Please note that all values here are machine-learned estimates of the indicated method's results, not actual calculations or measurements. Some random noise has been added.

According to ML-estimated r²SCAN, the segregation energy per dopant atom for Pd at an interstitial site at the interface of Si (110) with an overlayer of PdGa (remark: an idealized interface) equals -1.8 eV.
The relaxed adhesion energy (work per area to split the interface, minimized over which surface keeps the impurity) obtained with ML-estimated r²SCAN for the Cu (111)-on-Hf-terminated aluminium diboride-structured HfB$_{2}$ (0001) interface carrying 2.6e14 atoms/cm² of H (remark: not checked against measurements) is 3.4 J m-2.
For reference, the ML-estimated HSE pairing energy (> 0 is attractive) for neutral defects for a vacant Zr site adjacent to Fe substituting for Zr (Va_Zr–Fe_Zr) in monoclinic zirconia is 1.2 eV.
The binding energy (positive if they attract) (between neutral defects) that ML-estimated HSE assigns to a complex of substitutional phosphorus on the sulfur site and a manganese interstitial in 2H-MoS₂ is 1.7 eV.
